These calculated values have been blurred a little, so none is exact.

Method: approximate r2SCAN meta-GGA; property: metastable trap level E$_t$ − E$_v$ (3+/2+); structure: C$_{\mathrm{O}}$-F$_{\mathrm{O}}$ in monoclinic ZrO$_2$ (P2$_1$/c); value: about 1.97 eV.
Density functional theory with approximate r2SCAN meta-GGA puts the metastable trap level E$_t$ − E$_v$ (2+/1+) for O on P's site next to interstitial H in zinc-blende GaP (F-43m) at about 0.40 eV.
For Sr on Zr's site next to Y on Zr's site in monoclinic ZrO2 (P21/c) (remark: the host may rearrange around Sr_Zr–Y_Zr(-1)), the metastable trap level E$_t$ − E$_v$ (1-/2-) expected from approximate HSE06 hybrid DFT is about 1.8 eV.
At the approximate HSE06 hybrid DFT level, the metastable trap level E$_t$ − E$_v$ (1-/2-) for Al$_{\mathrm{Ge}}$-F$_{\mathrm{O}}$ in α-quartz GeO$_2$ (P3$_1$21) (remark: Al_Ge–F_O(-2) is lower with its parts further apart) is about 5.47 eV.
